Compound; Space group; Method; Result
Cs2Ti3Zn3O10; Pnma; ML-r2SCAN; electronic permittivity by r2SCAN 3.54
Gd2Ge2O7; C2/m; ML-r2SCAN; electronic permittivity 3.40
SrNdYSnO6; P-1; ML-HSE06; electronic permittivity 3.81
SrZn2P2; P-3m1; ML-r2SCAN; electronic permittivity 9.6